Read every value below as a machine-learned estimate of what the stated method would give, not as a calculation or measurement. Some random noise has been added.

Estimated neutral-interstitial binding energy for interstitial Fe bound to the vacancy-centred Al2V cluster in Si (estimated HSE06): 2.52 eV.
Going by estimated HSE06, the pair binding energy for a defect pair in SiGe, ordered as zinc blende (the real alloy is random) with the Sc interstitial next to F substituting for Si (remark: all defects neutral) should be 2.8 eV.
In this work, the pair binding strength (energy by which the neutral pair lies below its separate neutral constituents) for the 1NN complex of one Ru atom in place of a host Zn atom with Ti occupying one Zn site in zinc-blende ZnTe at the estimated HSE06 level is 0.8 eV.
Next is one Cr atom in an interstitial position paired with Bi substituting for C at nearest-neighbour distance in diamond, where estimated HSE06 puts the binding energy (cost of moving the two defects far apart, all species neutral) at about 1.8 eV.
Estimated r2SCAN interfacial work of separation for the interface between Ru(0001) and baddeleyite-type HfO2(001) containing Cl at 0.15 monolayer coverage (remark: not checked against measurements): 0.2 J/m².
Estimated r2SCAN puts the work of separation after relaxation for a film of Os(0001) on delafossite-type PdCoO2(01-12) with N at a coverage of 3/4 ML at the interface (remark: not checked against measurements) at about 0.07 J/m2.
Within estimated HSE06, the pair dissociation energy (energy needed to split the neutral pair into isolated neutral defects) for Li at a site normally held by B directly beside substitutional O on the N site in bulk hexagonal BN comes to about 6.3 eV.
